Machine-learning estimates, not calculations

Task: estimate the ML-estimated r2SCAN+rVV10 result for P4/mmm MnPd(001) on Pm-3m YPt3(100).
Answer: work of separation 5.17 J/m²

Task: estimate the ML-estimated r2SCAN+rVV10 result for orthorhombic BaPd(010) on an orthorhombic scandium monosilicide (010) substrate.
Answer: work of separation 0.97 J/m²

Task: estimate the ML-estimated r2SCAN+rVV10 result for tetragonal niobium phosphide (103) on a CrB-type tantalum monoboride (010) substrate.
Answer: work of separation 4.88 J/m²

Q: What does ML-estimated r2SCAN+rVV10 give for zircon-type calcium chromate (110) on a wurtz-stannite Cu2CdSiS4(110) substrate?
A: The work of separation is 0.5 J/m².

Q: What does ML-estimated r2SCAN+rVV10 give for the interface between platinum(001) and pentamolybdenum trisilicide (101) (remark: this method has passed no lab check, and failed one on pairs that react)?
A: The work of separation is 4.65 J/m².

Q: What does ML-estimated r2SCAN+rVV10 give for cubic PtSn2(111) on a MAX-phase Ti2AlN(0001) substrate?
A: The work of separation is 2.89 J/m².

Task: estimate the ML-estimated r2SCAN+rVV10 result for rhombohedral NaTmS2(10-14) on a tetragonal zinc tin phosphide (110) substrate.
Answer: work of separation 0.69 J/m²

Task: estimate the ML-estimated r2SCAN+rVV10 result for sulvanite-type copper vanadium selenide (100) on a kesterite CZTS(001) substrate.
Answer: work of separation 1.27 J/m²

Q: What does ML-estimated r2SCAN+rVV10 give for orthorhombic Na2PtO2(010) on a fluorite-type mercuric fluoride (110) substrate?
A: The work of separation is 1.71 J/m².

Task: estimate the ML-estimated r2SCAN+rVV10 result for cubic scandium fluoride (100) on a tetragonal barium peroxide (001) substrate.
Answer: work of separation 0.36 J/m²

Task: estimate the ML-estimated r2SCAN+rVV10 result for hexagonal Ta2GaC(0001) on a rhombohedral lanthanum aluminate (0001) substrate (remark: this method failed a lab check: work of separation).
Answer: work of separation 1.26 J/m²

Task: estimate the ML-estimated r2SCAN+rVV10 result for Pm-3m TbMg(110) on P63/mmc Mg(0001).
Answer: work of separation 1.4 J/m²

Task: estimate the ML-estimated r2SCAN+rVV10 result for hexagonal tungsten carbide (10-11) on an orthorhombic Sr2Sn(100) substrate (remark: this method failed a lab check: work of separation).
Answer: work of separation 1.65 J/m²

Q: What does ML-estimated r2SCAN+rVV10 give for hcp thallium(0001) on a tetragonal Y2BiO2(001) substrate?
A: The work of separation is 1.72 J/m².

Q: What does ML-estimated r2SCAN+rVV10 give for hexagonal strontium(0001) on a titanium disilicide (001) (Fddd) substrate?
A: The work of separation is 1.7 J/m².

Task: estimate the ML-estimated r2SCAN+rVV10 result for the interface between niobium(110) and hafnium disilicide (101) (remark: this method has passed no lab check, and failed one on pairs that react).
Answer: work of separation 3.86 J/m²

Q: What does ML-estimated r2SCAN+rVV10 give for C15 HfMo2(100) on a cubic calcium oxide (100) substrate (remark: this method failed a lab check: work of separation)?
A: The work of separation is 1.49 J/m².

Task: estimate the ML-estimated r2SCAN+rVV10 result for trigonal platinum diselenide (0001) on a trigonal titanium ditelluride (0001) substrate.
Answer: work of separation 0.41 J/m²

Q: What does ML-estimated r2SCAN+rVV10 give for P63/mmc PdTe(0001) on Fm-3m Cs2SnCl6(100) (remark: this method failed a lab check: work of separation)?
A: The work of separation is 0.15 J/m².

Q: What does ML-estimated r2SCAN+rVV10 give for cubic SrPd2(100) on a L12 CuAu3(110) substrate?
A: The work of separation is 2.8 J/m².

Task: estimate the ML-estimated r2SCAN+rVV10 result for bcc tantalum(100) on a hexagonal AuSn(10-10) substrate.
Answer: work of separation 3.2 J/m²

Q: What does ML-estimated r2SCAN+rVV10 give for tetragonal CuMnAs(001) on a cubic iron disulfide (100) substrate (remark: this method failed a lab check: work of separation)?
A: The work of separation is 1.9 J/m².

Q: What does ML-estimated r2SCAN+rVV10 give for Fm-3m Ag(100) on P63/mmc Mg(10-11)?
A: The work of separation is 1.99 J/m².

Q: What does ML-estimated r2SCAN+rVV10 give for Imm2 Cu2SnTe3(010) on F-43m DyNiSb(110) (remark: this method failed a lab check: work of separation)?
A: The work of separation is 1.43 J/m².

Q: What does ML-estimated r2SCAN+rVV10 give for P63/mmc ScTe(10-10) on Fm-3m HgF2(111) (remark: this method failed a lab check: work of separation)?
A: The work of separation is 1.86 J/m².

Task: estimate the ML-estimated r2SCAN+rVV10 result for rock-salt terbium nitride (100) on a triclinic CaGe2O5(010) substrate.
Answer: work of separation 1.13 J/m²

Q: What does ML-estimated r2SCAN+rVV10 give for cubic lanthanum tristannide (110) on a cubic scandium trialuminide (100) substrate?
A: The work of separation is 1.55 J/m².

Task: estimate the ML-estimated r2SCAN+rVV10 result for cubic Sc3InN(110) on a cubic beryllium selenide (110) substrate (remark: this method failed a lab check: work of separation).
Answer: work of separation 1.07 J/m²

Task: estimate the ML-estimated r2SCAN+rVV10 result for P-31c Ti6O(10-10) on R-3c GaBO3(10-11) (remark: this method failed a lab check: work of separation).
Answer: work of separation 3.02 J/m²

Q: What does ML-estimated r2SCAN+rVV10 give for monoclinic cobalt monogermanide (001) on a tetragonal Mn2Au(001) substrate?
A: The work of separation is 3.72 J/m².

Task: estimate the ML-estimated r2SCAN+rVV10 result for Fm-3m Co2MnGe(100) on P63/mmc PtSb(10-10).
Answer: work of separation 2.7 J/m²

Task: estimate the ML-estimated r2SCAN+rVV10 result for tetragonal lead titanate (100) on a cubic rubidium sulfide (110) substrate.
Answer: work of separation 0.97 J/m²